Estimates only: a machine-learned model predicted what each named method would give, and no value below is a calculation or measurement. Some random noise has been added.

Estimated pairing energy (energy released on pairing) for neutral defects for Al on Si's site next to Ni on Zr's site in ZrSiO4 (I41/amd) (ML-predicted HSE06): about 0.4 eV.
At the ML-predicted HSE06 level, the binding energy (positive if they attract) (between neutral defects) for Ta on Si's site next to interstitial Pd in HfSiO4 (I41/amd) is about 1.0 eV.
ML-predicted r2SCAN | Ru at an interstitial site placed at the VRh (relaxed from COD 1523175)-on-Ge(001) interface (remark: an idealized interface) | solute segregation energy (energy with the dopant at its preferred interface site less that with it in the semiconductor) | -1.7 eV
In this work, the segregation energy (best interface site versus semiconductor bulk, negative values favour pile-up) for an interface between Ni₂Ge (Co2Si type) and Si(110) containing a single Na interstitial (remark: an idealized interface) at the ML-predicted r2SCAN level is -1.2 eV.
Question: For a single H interstitial where Ca₅Ge₃ meets SiGe(001) (remark: an idealized interface), what is the interfacial segregation energy in ML-predicted r2SCAN? Answer: -1.09 eV.
In ML-predicted HSE06, the binding energy (positive if they attract) (between neutral defects) associated with Cd on the Ge site complexed with interstitial Cr in zinc-blende Si0.5Ge0.5 (#216, modeled as an ordered alloy) is about 1.61 eV.
In ML-predicted r2SCAN, the solute segregation energy (energy with the dopant at its preferred interface site less that with it in the semiconductor) associated with Ga occupying one Ge site at the interface between Al₂Si₂O₇ and Ge(001) (remark: an idealized interface; a learned potential made the glass) is -0.49 eV.
The ML-predicted HSE06 result for the binding energy (neutral defects, energy released on pairing) of the vacancy–Co complex (V_Ge–Coᵢ) in diamond-cubic Ge is 3.1 eV.
The ML-predicted r2SCAN data give the interfacial work of separation (both surfaces relaxed, impurity retained by the one that binds it more strongly) for a film of Ir(001) on RuO₂(110) with 7.7 Zr atoms per square nanometre at the interface (remark: not checked against measurements) as 3.5 J m⁻².
